Approximate values: calculated results with some random noise added.

If approximate r2SCAN+rVV10 with HSE06 band edges is used for an YSi (010) (Cmcm)/ScBO₃ (101̄1) (R3̄c) Schottky contact (remark: this method failed a lab check: a barrier's change between two metals on one substrate), the resulting electron injection barrier is 0.94 eV.
Using approximate HSE06, we find that the association energy (neutral defects, energy cost of separating the pair) for an oxygen divacancy (v_O–v_O) in rutile TiO₂ (remark: sensitive to the host's soft mode) is about 0.1 eV.
Turning to Li (interstitial) at the boundary between the Si₀.₅Ge₀.₅ layer and the underlying Si(001) (1.69×10¹⁴/cm²) (remark: the alloy is an ordered stand-in), the approximate HSE06 segregation energy relative to bulk silicon amounts to about -0.1 eV.
Property: bulk-to-interface segregation energy ΔE_seg (Si₀.₅Ge₀.₅ bulk reference); system: substitutional Se on Ge or Si sites at the Si₀.₅Ge₀.₅/Ge(001) interface (0.78×10¹⁴/cm²) (remark: the alloy is an ordered stand-in); approximate r2SCAN value: 0.17 eV.
